Learned estimates of DFT results for possibly hypothetical materials:

Within ML-r2SCAN+rVV10, amorphous Mo20Ge30Sb5Te45 (at.%) (remark: a learned potential made the glass) is found to have a mean coordination number (MCN) of 4.3.
amorphous In39Si29Se32 (at.%) was studied in ML-r2SCAN+rVV10 (remark: a learned potential made the glass), where its mean coordination number (MCN) equals 3.6.
amorphous Al20P53Te27 (at.%) was studied in ML-r2SCAN+rVV10 (remark: a learned potential made the glass), where its mean coordination number (MCN) equals 3.3.
amorphous As9Sb16Te29S46 (at.%) was studied in ML-r2SCAN+rVV10 (remark: a learned potential made the glass), where its mean coordination number (MCN) equals 2.3.
Within ML-r2SCAN+rVV10, amorphous Ga5Se95 (at.%) (remark: a learned potential made the glass) is found to have a mean coordination number (MCN) of 2.1.
amorphous Ge28Sb8Te64 (at.%) was studied in ML-r2SCAN+rVV10 (remark: a learned potential made the glass), where its mean coordination number (MCN) equals 2.7.
amorphous Ca47Sb13Te30Se10 (at.%) was studied in ML-r2SCAN+rVV10 (remark: a learned potential made the glass), where its mean coordination number (MCN) equals 5.9.
Within ML-r2SCAN+rVV10, amorphous As23Sb5Te17S55 (at.%) (remark: a learned potential made the glass) is found to have a mean coordination number (MCN) of 2.3.